Calculated results with some random noise added

approximate HSE06 predicts that magnesium replacing a zinc atom paired with a gallium vacancy in InGaZnO4 (P2/m) (an ordered alloy) (remark: the host may rearrange around Mg_Zn–v_Ga(0); the host may rearrange around v_Ga(0); v_Ga can rearrange into a lower defect) has a binding energy (positive if they attract) (Mg_Zn(0) + v_Ga(0) → Mg_Zn–v_Ga(0)) of -0.16 eV.